Surrogate-model predictions for materials that may not exist (not first-principles results):

Q: What does ML-r²SCAN+rVV10 give for Ta3NbCr8S24 in #12?
A: The elastic tensor component C33 is 69 GPa.

Q: What does ML-r2SCAN give for BaSr3Be2Cu4F26 in #1?
A: The elastic tensor component C33 is 67 GPa.

Task: estimate the ML-r2SCAN result for Sr2YTaO6 in P21/c.
Answer: elastic tensor component C33 271 GPa

Task: estimate the ML-r2SCAN result for Ta(PO4)2 in #62.
Answer: elastic tensor component C33 99 GPa

Q: What does ML-r2SCAN give for Sc2Mn4MoCN3 in #156?
A: The elastic tensor component C33 is 318 GPa.

Q: What does ML-r2SCAN give for ZrTi2N3 in #71?
A: The elastic tensor component C33 is 518 GPa.

Q: What does ML-r2SCAN give for LiWO2(AsO4) in #33?
A: The elastic tensor component C33 is 136 GPa.

Task: estimate the ML-r2SCAN result for SnPtGa2 in #63.
Answer: elastic tensor component C33 156 GPa

Q: What does ML-r2SCAN give for ScTaNi2Al2 in #12?
A: The elastic tensor component C33 is 237 GPa.

Task: estimate the ML-r²SCAN+rVV10 result for Co3GeTe4 in I-42m.
Answer: elastic tensor component C33 102 GPa

Task: estimate the ML-r²SCAN+rVV10 result for In2TeS4 in #51.
Answer: elastic tensor component C33 58 GPa

Q: What does ML-r2SCAN give for La5ZnSi4 in #123?
A: The elastic tensor component C33 is 107 GPa.